ML estimates (not calculations):

ML-r²SCAN run on CuRhTeO6 (10-12) (P-31c, trigonal) finished: surface energy σ = 0.86 J m⁻²
ML-r²SCAN+rVV10 with HSE06 band edges run on MnAl(201) [P4/mmm] contact to YNbO4(010) [C2/c] (remark: this method failed a lab check) finished: n-type barrier height = 0.53 eV
ML-r²SCAN+D4 run on CeThN2 (11-20) (R-3m, rhombohedral) finished: WF = 2.35 eV
ML-r²SCAN run on Co2P (dicobalt phosphide) (P-6, hexagonal) finished: shear elastic modulus = 102 GPa